crystal  symmetry  functional  result
Y12Co5In  Immm, #71  ML-r²SCAN  plasma frequency ωp 1.38 eV
Y4SnTe3  Cmmm, #65  ML-r2SCAN, from the Fermi surface  ⟨ωp⟩ 3.96 eV
Co2Ni5Cr2  P-3m1, #164  ML-r²SCAN  plasma frequency ωp 3.35 eV
Th3OsC3  Cmcm, #63  ML-r²SCAN  plasma frequency ωp 2.45 eV
Mg2Ir2Be  P4/mbm, #127  ML-r²SCAN  plasma frequency ωp 3.72 eV
TiRuB3  R-3m, #166  ML-r²SCAN  plasma frequency ωp 3.93 eV
Sc2PdTe  P-6m2, #187  ML-r²SCAN  plasma frequency ωp 2.91 eV
Zr4Sb7PN4  Pnma, #62  ML-r²SCAN  plasma frequency ωp 3.13 eV
MgFeGe  Pnnm, #58  ML-r²SCAN  plasma frequency ωp 2.13 eV
Ba3La9Pd8Pt6  I4mm, #107  ML-r²SCAN  plasma frequency ωp 2.55 eV
Ag2AlBi  R-3m  ML-r²SCAN  plasma frequency ωp 6.98 eV
Hf2NiIrPd2  P-6m2, #187  ML-r²SCAN  plasma frequency ωp 3.82 eV
LaCa15  Fm-3m, #225  ML-r²SCAN  plasma frequency ωp 2.22 eV
InTiWN2  Amm2  ML-r²SCAN  plasma frequency ωp 4.07 eV
Sc6Pd5Sn  Cmmm, #65  ML-r²SCAN  plasma frequency ωp 4.16 eV
BiNb4Ir2  P4_2/mnm, #136  ML-r²SCAN  plasma frequency ωp 3.13 eV